crystal & space group & system & functional & work function [eV] \\
\hline
tetragonal BiLaMnO₃Y(103) surface & P4mm & - & ML-r2SCAN & 3.1 \\
cubic CIr₂Mo₃Si(100) surface & Fd3̄m & - & ML-PBEsol & 4.6 \\
monoclinic Ag₃Ca₆Ge₅(100) surface & Cm & - & ML-PBEsol & 2.9 \\
orthorhombic B₄GdV(110) surface & Pbam & - & ML-r2SCAN & 3.7 \\
cubic Mg₃NPt(100) surface & Pm3̄m & - & ML-r2SCAN & 3.6 \\
Mo2FeNiSi2 & R3m & (02-21) surface & ML-r2SCAN+rVV10 & 4.6 \\
orthorhombic B₃HfV(151) surface & Cmcm & - & ML-r2SCAN & 4.1 \\
tetragonal Mn₄Pt(110) surface & I4/m & - & ML-r2SCAN & 3.7 \\